Estimates, from a fitted model

For each compound: ML-estimated average volume per atom [Å³]; ML-estimated Debye temperature [K]; ML-estimated bulk modulus [GPa]; ML-estimated total thermal conductivity [W m⁻¹ K⁻¹]; ML-estimated polycrystalline Young's modulus [gigapascals]
Ge$_{0.66}$Ti$_{0.34}$O$_2$: 11.19, 637, 138, 7.7, 220
MnTl$_6$Se$_4$: 28.3, 114, 24.6, 0.47, 28
Er$_{3.67}$AuSc$_{1.33}$: 26.6, 180, 59, 2.7, 69
CaGaPO: 17.98, 423, 81, 7.2, 110
EuHoCuS$_3$: 21.5, 267, 60, 1.4, 80
TeSeBr: 30.5, 149, 18.6, 0.9, 25
GdP$_4$HO$_{12}$: 12.49, 420, 57, 2.6, 75
BaCuGe2O6: 14.37, 345, 72, 2.7, 90